Surrogate-model predictions for materials that may not exist (not calculations)

crystal & space group & case & method & remark & result \\
\hline
Cu4Hf3O8 & P4/m & - & ML-HSE06 & - & high-frequency dielectric constant 4.57 \\
Al4GaP5 & I-4 & (120) slab & ML-r2SCAN & - & surface energy γ 1.06 J/m^2 \\
amorphous Si74La13Al7Ti6 oxide & - & - & ML-r2SCAN with HSE06's shift & a learned potential made the glass; this method failed a lab check & estimated E_Tauc 5.06 eV \\
Zr2MnCuNi2Ir2 & Cmm2 & (132) surface & ML-r2SCAN & - & E_vac − EF 4.29 eV \\
SnSr4Te5 & Cmcm & - & ML-HSE06 & - & estimated band gap 1.61 eV \\
CaScAlGeO6 & P21/c & (011) surface & ML-r2SCAN & - & ionisation energy 6.25 eV \\
Er2Si4Ti3 & P4_12_12 & - & ML-r2SCAN & - & ΔHf -0.86 eV per atom \\
cubic CaF2 (111) on orthorhombic BaGeO3 (001) & - & - & ML-r2SCAN+rVV10 & this method failed a lab check & work of separation 0.55 J/m^2 \\
AlIrLiNb & C2 & - & ML-r2SCAN & - & compression modulus 173 GPa \\
Co2GeO8PPbTl & P2_1 & O-site F (FO) & ML-DD-RSH-CAM & further charges may be stable & (+/0) defect level above the top of the valence band 4.03 eV \\
RbNa2TlCdCl6 & Pmc21 & - & ML-r2SCAN & - & compression modulus 23.2 GPa \\
Al5CoZr & P4/mmm & - & ML-r2SCAN & - & plasma frequency 4.79 eV \\
junction between PbHf0.25Sn0.75O3 and LaScO3 grown on KTaO3(001) & - & - & an ML model of a dielectric-dependent hybrid+SOC & this method failed a lab check & Ec(LaScO3) - Ec(PbHf0.25Sn0.75O3) 2.43 eV \\
Ti2Ga/GaP (001) stack & - & - & ML-r2SCAN & - & γ_int 0.11 J/m^2 \\
wurtz-stannite CdCu2S4Si & - & Cu-site Mn (MnCu) & ML-r2SCAN with HSE06 band edges & further charges may be stable & (+/0) defect level above the top of the valence band 2.09 eV \\
tetragonal Sn (100) on TiSi2-type RuAl2 (111) & - & - & ML-r2SCAN+rVV10 & this method failed a lab check & work of separation 1.84 J/m^2 \\
Li4Mg2N6Si2Sr & P-1 & - & ML-HSEsol & - & estimated band gap 4.12 eV \\
amorphous Al0.77Mg0.23O0.54N0.56 & - & - & ML-r2SCAN with HSE06's shift & a learned potential made the glass; this method failed a lab check & estimated E_Tauc 3.87 eV \\
amorphous TeO2-Sc2O3-TiO2-ZrO2 (21.1 mol% TiO2, 21.1 mol% ZrO2 and 17 mol% Sc2O3, balance TeO2) & - & - & ML-r2SCAN with HSE06's shift & a learned potential made the glass; this method failed a lab check & estimated E_Tauc 3.90 eV \\
orthorhombic NiSi (111) on hexagonal BaAg5 (11-21) & - & - & ML-r2SCAN+rVV10 & this method failed a lab check & work of separation 2.26 J/m^2 \\
α-Mg3Sb2 (10-11)/zircon-type ZrSiO4 (110) stack & - & - & ML-r2SCAN+rVV10 with HSE06 band edges & - & Ev(Mg3Sb2) - Ev(ZrSiO4) 5.38 eV \\
fcc Au (100)/cubic Cs2PbCl6 (100) contact & - & - & ML-r2SCAN+rVV10 with HSE06 band edges & this method failed a lab check & electron injection barrier 0.41 eV \\
CuMg5Sc & P4/mmm & (201) slab & ML-r2SCAN & - & surface energy γ 0.99 J/m^2 \\
BeCd2MgTe4 & I-4 & - & ML-HSE06 & - & high-frequency dielectric constant 6.57 \\
K2O3Te & P-3 & H interstitial defect (H(i)) & ML-DD-RSH-CAM & further charges may be stable & (0/-) defect level above the top of the valence band 5.01 eV \\
YSb/Ge (001) stack & - & - & ML-r2SCAN with HSE06 band edges & this method failed a lab check & electron injection barrier 0.35 eV \\
junction between GaSb and InPSb (31.25% Sb) grown on In0.875Al0.125As(001) & - & - & ML-HSE06+SOC & this method failed a lab check & Ec(InP0.6875Sb0.3125) - Ec(GaSb) -0.57 eV \\
TaS2–1L-BiOBr interface & - & - & ML-r2SCAN+rVV10 with HSE06 band edges & this method failed a lab check & electron injection barrier 1.23 eV \\
Ga3Ge & Pm-3m & - & ML-r2SCAN & - & modulus of rigidity 8.1 GPa \\
monolayer antimonene on Mg(0001) & - & - & ML-r2SCAN+rVV10 & - & ideal work of separation (unrelaxed) 0.48 J/m^2 \\
Ga9La5O21 & P1 & temperature: 300 & ML-r2SCAN & - & isotopically pure average lattice thermal conductivity at 300 K (r2SCAN, BTE) 1.36 W/(m K) \\
BeV2O6 & R3m & (10-11) surface, from the bulk band edges & ML-HSE06 & - & ionisation energy 9.81 eV \\